Machine-learning estimates, not calculations

Task: estimate the ML-r2SCAN+rVV10 result for orthorhombic Co$_2$Si(101)/hexagonal LaSeF(0001) (remark: this method failed a lab check: work of separation).
Answer: work of separation 1.06 J/m²